Machine-learning estimates for possibly hypothetical materials (not first-principles results).

Calculations on HgSb2 (Pna21, no. 33) with ML-HSE06 yield an electronic polarizability of 19.4 Å³ per formula unit.
With ML-r²SCAN and HSE06, we obtain for InAs3O6 (P21, no. 4) an electronic polarizability of 17.0 Å³ per formula unit.
With ML-HSE06, we obtain for Bi2Ag2Hf3O10 (I4/mmm) an electronic polarizability of 31.9 Å³ per formula unit.
Calculations on CuTmBa2ClO4 (P-1, no. 2) with ML-r²SCAN and HSE06 yield an electronic polarizability of 18.6 Å³ per formula unit.
Calculations on CoGa3P4 (Cmc21, no. 36) with ML-HSE06 yield an electronic polarizability of 26.3 Å³ per formula unit.
Calculations on Cd3V4Ca9P4O32 (P21/c, no. 14) with ML-HSE06 yield an electronic polarizability of 50.1 Å³ per formula unit.
Calculations on Hg2PtO4 (Fddd) with ML-r2SCAN yield an electronic polarizability of 16.3 Å³ per formula unit.
With ML-HSE06, we obtain for Zn3Rb4O5 (C2/c, no. 15) an electronic polarizability of 22.1 Å³ per formula unit.
Calculations on Na8Cd3HgO8 (Pbcn) with ML-r2SCAN yield an electronic polarizability of 30.8 Å³ per formula unit.
With ML-r²SCAN and r²SCAN+rVV10, we obtain for Tl3AsTe3 (R3m, no. 160) an electronic polarizability of 46.2 Å³ per formula unit.
With ML-HSE06, we obtain for Ba3Mn2Nb2Rh4S17 (P3) an electronic polarizability of 85 Å³ per formula unit.
Calculations on MnSc3KTe6 (I41md, no. 109) with ML-r²SCAN and r²SCAN+rVV10 yield an electronic polarizability of 60.3 Å³ per formula unit.
With ML-HSE06, we obtain for Ba3As2 (P-3m1) an electronic polarizability of 31.8 Å³ per formula unit.
With ML-HSE06, we obtain for bismuth pentafluoride (I4/m, no. 87) an electronic polarizability of 6.8 Å³ per formula unit.
With ML-HSE06, we obtain for Bi2SeTe2 (Immm, no. 71) an electronic polarizability of 35.8 Å³ per formula unit.
Calculations on BeLi2I4 (Pnma, no. 62) with ML-r²SCAN and r²SCAN+rVV10 yield an electronic polarizability of 23.2 Å³ per formula unit.
With ML-r2SCAN, we obtain for Nb2LaNa2O7Cl (P4/mmm, no. 123) an electronic polarizability of 22.9 Å³ per formula unit.
With ML-HSE06, we obtain for Ca2SrBaSb2O (P21, no. 4) an electronic polarizability of 33.1 Å³ per formula unit.
Calculations on Er3Sc2InO9 (P63/mmc) with ML-r2SCAN yield an electronic polarizability of 23.2 Å³ per formula unit.
With ML-r2SCAN, we obtain for WInMg2O7 (Imma, no. 74) an electronic polarizability of 17.4 Å³ per formula unit.
Calculations on Bi3YTeBr10 (Pmm2, no. 25) with ML-HSE06 yield an electronic polarizability of 69 Å³ per formula unit.
With ML-HSE06, we obtain for NbPbRbO4 (P63, no. 173) an electronic polarizability of 14.7 Å³ per formula unit.
With ML-HSE06, we obtain for Gd2Mn2O3Se2 (I4/mmm) an electronic polarizability of 22.7 Å³ per formula unit.
Calculations on Co2TlLiF6 (Cmm2, no. 35) with ML-HSE06 yield an electronic polarizability of 10.9 Å³ per formula unit.
With ML-HSE06, we obtain for PtAs2O6 (Pmna, no. 53) an electronic polarizability of 13.9 Å³ per formula unit.
Calculations on Ca2YVMoN6 (P-1) with ML-HSE06 yield an electronic polarizability of 23.1 Å³ per formula unit.
With ML-HSE06, we obtain for Ca3Y4O9 (R3) an electronic polarizability of 25.8 Å³ per formula unit.
Calculations on Ba2AgV2O8 (C2/m, no. 12) with ML-r²SCAN and HSE06 yield an electronic polarizability of 25.1 Å³ per formula unit.
Calculations on VGaCdO5 (C2/c, no. 15) with ML-r2SCAN yield an electronic polarizability of 12.6 Å³ per formula unit.
With ML-HSE06, we obtain for Li9V5Si2O16 (P-1) an electronic polarizability of 32.4 Å³ per formula unit.
Calculations on SF8 (C2/c, no. 15) with ML-r2SCAN yield an electronic polarizability of 8.1 Å³ per formula unit.
With ML-r2SCAN, we obtain for Li2NaAsSe4 (Pmn21, no. 31) an electronic polarizability of 26.2 Å³ per formula unit.